Within ML-r2SCAN with spin–orbit coupling, Na<sub>3</sub>InBr<sub>6</sub> in P2<sub>1</sub>/c is found to have a conduction spin splitting coefficient α of 0.0000 eV Å. Within ML-r2SCAN with spin–orbit coupling, B<sub>23</sub>H<sub>14</sub>O<sub>3</sub> in P-1 is found to have a conduction spin splitting coefficient α of 0.0000 eV Å. Within ML-r2SCAN with spin–orbit coupling, C<sub>10</sub>H<sub>20</sub>I<sub>8</sub>O<sub>4</sub> in P-1 is found to have a conduction spin splitting coefficient α of 0.0000 eV Å. B<sub>7</sub>H<sub>6</sub>N<sub>2</sub>S<sub>3</sub> in P2<sub>1</sub>/c was studied in ML-r2SCAN with spin–orbit coupling, where its conduction spin splitting coefficient α equals 0.0000 eV Å. BiSiSbO6 in P312 was studied in ML-r2SCAN with spin–orbit coupling, where its conduction spin splitting coefficient α equals 0.4460 eV Å. Within ML-r2SCAN with spin–orbit coupling, CsKS in P4/nmm is found to have a conduction spin splitting coefficient α of 0.0000 eV Å. K<sub>5</sub>AgBr<sub>6</sub> in C2/m was studied in ML-r2SCAN with spin–orbit coupling, where its conduction spin splitting coefficient α equals 0.0000 eV Å. Within ML-r2SCAN with spin–orbit coupling, NaAgMo2Se5 in Cmcm is found to have a conduction spin splitting coefficient α of 0.0000 eV Å.